Properties predicted by machine learning for real and hypothetical materials.

crystal	symmetry	case	method	remark	result
monoclinic Ba4MgNi3F16 (barium magnesium nickel fluoride)	P2/c, no. 13	-	ML-r2SCAN+U	-	hole mass 23.8 m₀
monoclinic Ta2WTe (tantalum tungsten telluride)	Cm, no. 8	(001) surface	ML-r2SCAN meta-GGA	-	work function φ 4.08 eV
interface of Ga0.6875In0.3125As with AlAs, pseudomorphic on In0.297Ga0.703As(110)	-	-	ML-HSE06+SOC	this method failed a lab check	ΔEc (AlAs relative to In0.3125Ga0.6875As) 0.60 eV
silicon-carbon-nitrogen-hydrogen glass (24 at.% Si, 23 at.% C, 11 at.% N and 42 at.% H, density 2.563 g/cm³)	-	-	ML-r2SCAN+rVV10	a learned potential made the glass	ΔEf -0.17 eV per atom
orthorhombic Li2V4O11 (lithium vanadium oxide)	Pmc2_1, no. 26	-	ML-r2SCAN meta-GGA	-	formation energy from the elements -2.48 eV per atom
rhombohedral Zn7Cu3SiP7	R3m, no. 160	-	ML-r2SCAN meta-GGA	-	G 39.8 GPa
orthorhombic B15CN16	Cmc2_1, no. 36	-	ML-HSE06+D3	-	estimated VBM–CBM gap 1.98 eV
amorphous Si75Ti18Al7 oxynitride with 27% N	-	-	ML-HSE06 hybrid DFT	a learned potential made the glass	estimated band gap (tail states included) 3.17 eV
monoclinic MnAs2O8	C2/c, no. 15	T = 300 K	ML-r2SCAN+U	-	lattice thermal conductivity κl in the absence of isotopic disorder 7.4 W/m·K
YTaO4	C2/c	Sc on Ta's site	ML-r2SCAN with HSE06 band edges	further charges may be stable	trap level Et − Ev (0/−1) 1.09 eV
tetragonal Sc2Se (scandium selenide)	P4/nmm, no. 129	neutral Vac_Sc center, Sc-rich chemical potentials	ML-r2SCAN+rVV10	-	ΔEf 1.01 eV
KNbO3/PbZr0.5Ti0.5O3 on PbZr0.5Ti0.5O3(001)	-	-	an ML model of a dielectric-dependent hybrid+SOC	this method failed a lab check	ΔEv (KNbO3 relative to PbZr0.5Ti0.5O3) -0.70 eV
orthorhombic Zr4Mo4Cr intermetallic	Fmmm, no. 69	-	ML-r2SCAN meta-GGA	-	plasma frequency 3.75 eV
Fe(110)/Sr-terminated orthorhombic perovskite-type SrHfO3(010)	-	-	ML-r2SCAN+rVV10	this method failed a lab check	W_sep 1.24 J m-2
tetragonal Sr2TiO4 (strontium titanium oxide)	I4/mmm, no. 139	(110) surface	ML-r2SCAN+rVV10	-	VBM depth below vacuum 5.86 eV
tetragonal As2Rh9Zn	P4/mmm, no. 123	-	ML-r2SCAN meta-GGA	-	estimated VBM–CBM gap 0.00 eV